# Output of a DFT surrogate for materials that may not exist

We ran ML-r2SCAN+U on MgZrTeO$_6$ (space group P$\bar{3}$1c) (300 K) and found that its phonon frequency at which cumulative κ$_{lat}$ reaches 90% of the total is 224 1/cm.
We ran ML-r²SCAN on AgSbO (space group P2$_1$3) (300 K) and found that its phonon frequency at which cumulative κ$_{lat}$ reaches 90% of the total is 104 1/cm.
We ran ML-r²SCAN on CdMgSe$_2$ (space group Pna2$_1$) (300 K) and found that its phonon frequency at which cumulative κ$_{lat}$ reaches 90% of the total is 72.1 1/cm.
We ran ML-r2SCAN+rVV10 on Mg$_6$Si$_8$Sb$_6$Se$_6$O$_{27}$ (space group P$\bar{1}$) (300 K) and found that its phonon frequency at which cumulative κ$_{lat}$ reaches 90% of the total is 160 1/cm.
When VSiO(PO$_4$)$_2$ (space group P4/ncc) (300 K) is calculated with ML-r²SCAN, the phonon frequency at which cumulative κ$_{lat}$ reaches 90% of the total is 371 1/cm.
We ran ML-r²SCAN on SrGa$_4$O$_7$ (space group Pmn2$_1$) (300 K) and found that its phonon frequency at which cumulative κ$_{lat}$ reaches 90% of the total is 337 1/cm.
We ran ML-r²SCAN on Ca$_3$Lu$_2$V$_4$Ga$_4$As$_8$O$_{42}$ (space group C2) (300 K) and found that its phonon frequency at which cumulative κ$_{lat}$ reaches 90% of the total is 249 1/cm.
When AlSbO$_3$ (space group R$\bar{3}$) (300 K) is calculated with ML-r2SCAN+rVV10, the phonon frequency at which cumulative κ$_{lat}$ reaches 90% of the total is 170 1/cm.
We ran ML-r²SCAN on LiZr$_2$(AsO$_4$)$_3$ (space group R$\bar{3}$c) (300 K) and found that its phonon frequency at which cumulative κ$_{lat}$ reaches 90% of the total is 234 1/cm.
When Sr$_9$Ga$_2$P$_7$N (space group P$\bar{1}$) (300 K) is calculated with ML-r²SCAN, the phonon frequency at which cumulative κ$_{lat}$ reaches 90% of the total is 94 1/cm.
We ran ML-r2SCAN+U on SrCo(SeO4)2 (space group C2/c) (at 300 K) and found that its phonon frequency at which cumulative κ$_{lat}$ reaches 90% of the total is 190 1/cm.
We ran ML-r2SCAN+rVV10 on Hg$_3$(FeO$_3$)$_2$ (space group R$\bar{3}$c) (300 K) and found that its phonon frequency at which cumulative κ$_{lat}$ reaches 90% of the total is 162 1/cm.
When Ba$_7$Cl$_2$Br$_{12}$ (space group P$\bar{6}$) (300 K) is calculated with ML-r²SCAN, the phonon frequency at which cumulative κ$_{lat}$ reaches 90% of the total is 79 1/cm.
We ran ML-r2SCAN+rVV10 on RbPSeO$_2$ (space group Immm) (300 K) and found that its phonon frequency at which cumulative κ$_{lat}$ reaches 90% of the total is 201 1/cm.
When Y$_2$OSe$_2$ (space group P2$_1$/c) (300 K) is calculated with ML-r²SCAN, the phonon frequency at which cumulative κ$_{lat}$ reaches 90% of the total is 140 1/cm.
We ran ML-r²SCAN on Y$_5$Mg$_2$B$_5$O$_{17}$ (space group Ia$\bar{3}$d) (300 K) and found that its phonon frequency at which cumulative κ$_{lat}$ reaches 90% of the total is 156 1/cm.
We ran ML-r²SCAN on CsSi$_3$AlO$_8$ (space group P6$_3$/mmc) (300 K) and found that its phonon frequency at which cumulative κ$_{lat}$ reaches 90% of the total is 432 1/cm.
We ran ML-r2SCAN+rVV10 on mercury gallium sulfide (space group I$\bar{4}$) (300 K) and found that its phonon frequency at which cumulative κ$_{lat}$ reaches 90% of the total is 84 1/cm.
When Li$_4$RhNbO$_6$ (space group C2) (300 K) is calculated with ML-r²SCAN, the phonon frequency at which cumulative κ$_{lat}$ reaches 90% of the total is 252 1/cm.
We ran ML-r²SCAN on Mg$_2$SiTe$_4$ (space group Pnma) (300 K) and found that its phonon frequency at which cumulative κ$_{lat}$ reaches 90% of the total is 76 1/cm.
We ran ML-r²SCAN on Li$_3$Cd$_2$Cu$_4$BSb$_2$Te$_{12}$ (space group P$\bar{1}$) (300 K) and found that its phonon frequency at which cumulative κ$_{lat}$ reaches 90% of the total is 57.0 1/cm.
We ran ML-r²SCAN on Mg2GaAlO5 (space group Ima2) (at 300 K) and found that its phonon frequency at which cumulative κ$_{lat}$ reaches 90% of the total is 250 1/cm.
When CuScSnS3 (space group Pnma) (at 300 K) is calculated with ML-r²SCAN, the phonon frequency at which cumulative κ$_{lat}$ reaches 90% of the total is 187 1/cm.
When NaPr$_2$(CN$_2$)$_2$F$_3$ (space group C2/c) (300 K) is calculated with ML-r²SCAN, the phonon frequency at which cumulative κ$_{lat}$ reaches 90% of the total is 157 1/cm.
When CsPOS$_2$ (space group Pnna) (300 K) is calculated with ML-r2SCAN+rVV10, the phonon frequency at which cumulative κ$_{lat}$ reaches 90% of the total is 173 1/cm.
We ran ML-r2SCAN+rVV10 on AlAsS$_4$ (space group P$\bar{4}$2c) (300 K) and found that its phonon frequency at which cumulative κ$_{lat}$ reaches 90% of the total is 241 1/cm.
When YMgAsO (space group P4/nmm) (at 300 K) is calculated with ML-r²SCAN, the phonon frequency at which cumulative κ$_{lat}$ reaches 90% of the total is 394 1/cm.
We ran ML-r²SCAN on InP$_2$ (space group P4$_3$2$_1$2) (300 K) and found that its phonon frequency at which cumulative κ$_{lat}$ reaches 90% of the total is 69.9 1/cm.
When MgHg$_2$Zn$_2$Te$_5$ (space group I$\bar{4}$m2) (300 K) is calculated with ML-r2SCAN+rVV10, the phonon frequency at which cumulative κ$_{lat}$ reaches 90% of the total is 82 1/cm.
When Ca$_4$Sc$_3$Ta$_7$Pt$_3$O$_{32}$ (space group P4$_2$nm) (300 K) is calculated with ML-r²SCAN, the phonon frequency at which cumulative κ$_{lat}$ reaches 90% of the total is 177 1/cm.
When MnSbV4O12 (space group C2/c) (at 300 K) is calculated with ML-r2SCAN+U, the phonon frequency at which cumulative κ$_{lat}$ reaches 90% of the total is 282 1/cm.
When BiAuW$_2$O$_8$ (space group C2/m) (300 K) is calculated with ML-r2SCAN+rVV10, the phonon frequency at which cumulative κ$_{lat}$ reaches 90% of the total is 350 1/cm.